Predictions of a model fitted to DFT for possibly hypothetical materials (not first-principles results).

1. Tl4Fe4BiSb3F24 [P2/m]: ML-r2SCAN+U predicted minimum vertical gap between the valence and conduction bands 2.30 eV